These notes report only estimates from a machine-learned model of what the named methods would give, not calculations or measurements. Some random noise has been added.

In ML-estimated HSE06, the binding energy (neutral pair relative to its separate neutral parts, positive if bound) associated with the nearest-neighbour pair of an empty Ge lattice site and a single Se atom replacing Si in SiGe, ordered as zinc blende (the real alloy is random) is 1.82 eV.
What does ML-estimated r2SCAN give for the relaxed film-substrate work of separation of the Ag(111)/Sr-ended orthorhombic perovskite-type SrHfO3(010) stack with Cl at 8.5 atoms per nm² between the layers (remark: not checked against measurements)? about 0.6 J/m2.
System: a layer of Pd(111) on a substrate of Ta2C(01-12) (anti-CdI2 structure) with C at 9.9 atoms per nm² sandwiched between them (remark: this method has passed no lab check, and failed one on pairs that react); functional: ML-estimated r2SCAN+rVV10; interfacial work of separation (both surfaces relaxed, impurity retained by the one that binds it more strongly): about 3.29 J/m2.
The ML-estimated r2SCAN value of the segregation energy (dopant energy at the best interface site minus that inside the semiconductor) for Bi on the Si sublattice at the Si(001) face beneath a layer of Ir (fcc) (remark: an idealized interface) is about -1.4 eV.
Q: What is the ML-estimated r2SCAN segregation energy (minimum dopant energy over interface sites minus its energy within the semiconductor) for TiSi on Ge(111) with a single B atom replacing Ge at the interface (remark: an idealized interface)? A: about -1.4 eV.
In the case of Se at a site normally held by Si in the interfacial region of Mo3Ge/Si(110) (remark: an idealized interface), the segregation energy (final minus initial energy as the dopant leaves the semiconductor interior for the best interface site) from ML-estimated r2SCAN is -2.01 eV.
In the case of one Mn atom in an interstitial position at the interface between amorphous Zr0.9Al0.1O1.95 and Si(001) (remark: an idealized interface; a learned potential made the glass), the interface segregation energy (lowest-energy interface site minus semiconductor bulk site) from ML-estimated r2SCAN is about -0.1 eV.
The predicted complex binding energy (sum of the two neutral formation energies minus that of the neutral pair) for one Ni atom in place of a host Si atom with interstitial S as its nearest neighbour in SiGe, using ML-estimated HSE06, is about 1.32 eV.
ML-estimated r2SCAN predicts the bulk-to-interface segregation energy for the O interstitial at the junction of La3In and Si(001) (remark: an idealized interface) to be -1.61 eV.
Based on ML-estimated HSE06, the stepwise interstitial binding energy for the complex formed when interstitial Li joins a cluster of three C substituted next to a vacancy in Ge (remark: all defects neutral) is estimated at 2.8 eV.
